# Values estimated by a neural network for materials that may not exist (not calculations)

ML-DD-RSH-CAM gives antisite gallium on the mercury sublattice in tetragonal As₄Ga₂HgSi in I-42m (remark: further charges may be stable) a donor ionization energy (+1/0) of 0.00 eV.
ML-hybrid DFT (HSE06) gives nitrogen replacing oxygen in monoclinic La₃O₃Sb in C2/m (remark: further charges may be stable) a donor ionization energy (+1/0) of 1.38 eV.